# Values estimated by a neural network for possibly hypothetical materials (not simulated directly)

GaCrF<sub>5</sub> (Immm, orthorhombic) / ML-r2SCAN+U and HSE06 / high-frequency relative permittivity 2.15
Ag<sub>2</sub>ZnSiS<sub>4</sub> (I-42m, tetragonal) / ML-r²SCAN / r2SCAN high-frequency relative permittivity 5.83
Mg3Mn8Be4Se10S5 (P-1) / ML-r²SCAN / r2SCAN high-frequency relative permittivity 6.26
LiIn(AsO<sub>4</sub>)(OH) (P-1, triclinic) / ML-HSE / high-frequency relative permittivity 2.97
Mg2OSe (Cmc21) / ML-r²SCAN / high-frequency relative permittivity 4.21
Ba<sub>2</sub>CaC<sub>6</sub>O<sub>6</sub>N<sub>6</sub> (R-3, rhombohedral) / ML-HSE / high-frequency relative permittivity 3.11
BaSc<sub>2</sub>(SeO<sub>3</sub>)<sub>4</sub> (P-1, triclinic) / ML-r²SCAN / high-frequency relative permittivity 3.38
La2YGaO6 (Cmc21) / ML-r2SCAN and HSE06 / high-frequency relative permittivity 3.75
Ba<sub>5</sub>Ta<sub>2</sub>O<sub>10</sub> (P1, triclinic) / ML-r2SCANh / high-frequency relative permittivity 3.67
SnScP2S6 (P-31c) / ML-r2SCAN and r2SCAN+rVV10 / high-frequency relative permittivity 6.81
TlGdW<sub>2</sub>O<sub>8</sub> (I-4, tetragonal) / ML-r²SCAN / high-frequency relative permittivity 4.30
LaDyO<sub>2</sub>Cl<sub>2</sub> (P4/nmm, tetragonal) / ML-r²SCAN / r2SCAN high-frequency relative permittivity 4.05
Sr<sub>7</sub>PtSn<sub>8</sub>O<sub>24</sub> (P1, triclinic) / ML-r²SCAN / r2SCAN high-frequency relative permittivity 4.36
TiV<sub>6</sub>O<sub>16</sub> (P1, triclinic) / ML-HSE / high-frequency relative permittivity 4.89
Rb<sub>5</sub>Al<sub>5</sub>Zn<sub>6</sub>S<sub>9</sub> (P2<sub>1</sub>, monoclinic) / ML-r²SCAN / high-frequency relative permittivity 5.72
NaSi<sub>2</sub>N<sub>3</sub> (Cmc2<sub>1</sub>, orthorhombic) / ML-r²SCAN / r2SCAN high-frequency relative permittivity 3.97
potassium gadolinium molybdate (I-4, tetragonal) / ML-r²SCAN / r2SCAN high-frequency relative permittivity 3.90
Cs8Fe2O7 (P21/c) / ML-r2SCAN+U and HSE06 / high-frequency relative permittivity 3.31
AgAlI<sub>4</sub> (P-42c, tetragonal) / ML-r²SCAN / r2SCAN high-frequency relative permittivity 3.84
beryllium molybdate (F-43m, cubic) / ML-HSE / high-frequency relative permittivity 2.36
Mg<sub>2</sub>V<sub>6</sub>CdO<sub>18</sub> (P4<sub>2</sub>/mnm, tetragonal) / ML-HSE / high-frequency relative permittivity 3.61
Ba<sub>5</sub>CaS<sub>6</sub> (C2/m, monoclinic) / ML-HSE / high-frequency relative permittivity 4.38
CaMn<sub>3</sub>(V<sub>2</sub>O<sub>7</sub>)<sub>2</sub> (P2<sub>1</sub>/c, monoclinic) / ML-r2SCAN+U and HSE06 / high-frequency relative permittivity 4.24
Tb<sub>3</sub>In<sub>5</sub>S<sub>12</sub> (P2<sub>1</sub>/m, monoclinic) / ML-HSEsol / high-frequency relative permittivity 6.80